Approximate values from a learned model (not first-principles results).

## tetragonal zinc diphosphide, carriers: holes
ML-HSE06 with spin-orbit coupling where it matters, averaged at 300 K results
mean hole mass in HSE06: 0.70 mₑ

## amorphous La2Ti2O7 on GaN
ML-r2SCAN with hybrid band edges results
remark: a learned potential made the glass; this method failed a lab check
electron barrier: 1.40 eV

## yttrium tantalate (112) in I41/a, from the bulk band edges
ML-r2SCAN results
ionization energy: 7.86 eV

## Y8CdCN4 in P3m1
ML-r2SCAN results
shear modulus: 48.9 GPa